Similarly, the ML-estimated Debye temperature of ScAl$_2$Ge$_2$ is 361 kelvins.